Estimated by a model fitted to DFT

[ML-HSE06] MgO in Fm-3m, 1NN complex of Ti on the Mg sublattice with Ti on the Mg sublattice: neutral-state association energy = 0.35 eV